Estimated by a model fitted to DFT

{"compound": "orthorhombic Si2N2O", "system": "Zn substituting for Si with Ta occupying one Si site as its nearest neighbour", "method": "estimated HSE06", "remark": "shallow levels aren't counted", "thermodynamic -2/-3 level above the valence band [eV]": 6.02}